Neural-network predictions for real and hypothetical materials

- Ba2YPtO6 [P21/c]: ML-r2SCAN ħω_p 1.24 eV
- MgAu₂In₂ [No. 59], (001) surface: ML-r2SCAN γ_surf 0.80 J/m^2
- LaTe–AlGaAs₂(001) interface: ML-r2SCAN specific interfacial energy 0.17 J/m^2
- a-GeSbTe (atomic ratio Ge:Sb:Te = 5:30:65): ML-r2SCAN (remark: a learned potential made the glass) static k value 41.8
- ordered Ag₂Te₀.₅S₀.₅ [No. 189]: ML-r2SCAN+rVV10 bulk elastic modulus 64 GPa
- Ni₃P(100)/SrO(100) interface: ML-r2SCAN+rVV10 with HSE06 band edges (remark: this method failed a lab check) electron barrier height 1.82 eV
- Ba7Sn(HoO3)6 [R-3], Mg on Ho's site: ML-HSE06 (remark: further charges may be stable; 4f levels left out) (0/-) CTL above the VBM 0.77 eV
- HReO₄ [No. 88]: ML-r2SCANh static dielectric constant ε_0 5.23
- HfTi₂O₄ [No. 63]: ML-r2SCAN+rVV10, from the Fermi surface average unscreened plasma frequency 2.09 eV
- CdInAsTe [No. 31], (010) surface, from the bulk band edges: ML-HSE06 ionization energy 5.29 eV
- amorphous N71Al22Ba7 oxynitride with 7% N: ML-r2SCAN+rVV10 (remark: a learned potential made the glass) Young modulus 42.5 GPa
- Co2Pd [I41/amd]: ML-r2SCAN ħω_p 5.89 eV